{"compound": "trigonal CaMg2As2 (0001) on a hexagonal LaGa2 (0001) substrate", "method": "ML-r²SCAN+rVV10", "remark": "this method failed a lab check", "work of separation [J/m²]": 1.53}
{"compound": "(10-11) Ti2SiB2 surface", "space_group": "P-6m2, no. 187", "method": "ML-BEEF-vdW, on RPBE's structures", "CO adsorption energy (BEEF-vdW) [eV]": -1.65}
{"compound": "crystalline Zr3Nb on amorphous HfO2 with 2 O/nm² between them", "method": "ML-r2SCAN", "remark": "a learned potential made the glass", "unrelaxed work of adhesion [J/m²]": 3.67}
{"compound": "LiMn2Si4B24", "space_group": "P1", "system": "interstitial Mn", "method": "ML-HSE06", "remark": "further charges may be stable", "(0/1+) CTL above the VBM [eV]": 1.29}